Predictions of a model fitted to DFT for real and hypothetical materials (not calculations):

* Mg2Mo5GeSi2 [P4/mbm]: ML-DFT (r2SCAN) interband ε$_2$ at 1.25 eV 28
* Ba2Al5Si3 [P4mm]: ML-DFT (r2SCAN) interband ε$_2$ at 1.25 eV 25